Estimates, from a fitted model

compound | ML-estimated volume per atom [Å^3]
Li$_5$ZnS$_3$ 15.94
Nd2O2(TeN2) 17.48
monoclinic RbDyS$_2$O$_8$ (P2$_1$/c, No. 14) 14.11
Li3O6Ti2 9.65
FeIr$_{1.6}$Hg$_{0.4}$ 14.50
SiHfH9C3OF5 10.48
GaAgAs$_2$Se$_6$ 24.8
orthorhombic K$_3$Pt$_{1.98}$Ir$_{0.02}$O$_4$ (Cmcm, No. 63) 18.10
Eu$_2$SiBr$_2$O$_3$ 20.4
KVO$_2$F$_2$ 14.86
ScInRh$_2$ 16.14
PH₉MnC₃Cl₂ 12.09
RbLu(SeO$_4$)$_2$ 15.76
CCuF$_4$ 12.60
Na$_2$ReCl$_6$ 25.1
CeSi$_{10}$Fe$_2$ 14.82
La$_6$S$_4$N$_3$Cl 23.1
SrTi(PS4)2 23.2
SrTbZrAl$_9$O$_{18}$ 9.91
Bi$_2$Os 24.4
Tl2CdGeSe4 (I-42m) 27.0
TaCr$_2$SbO$_8$ 10.74
RbH$_2$AgO$_2$ 14.89
Ti$_5$IH$_6$O$_2$N$_3$ 11.32
Si$_{21}$H$_{12}$OBr$_8$ 20.9
ErZn6Sn6 21.4
CdK$_3$NO$_5$ 16.59
hexagonal ScZr$_3$Sb$_5$ (P6$_3$/mcm, No. 193) 23.1
VN$_3$ 10.68
SrGa₂Si₂YbN₅O₂ 12.41
Ca$_2$CdO$_3$ 13.53
Fe$_2$Ag(VO$_4$)$_2$ 12.18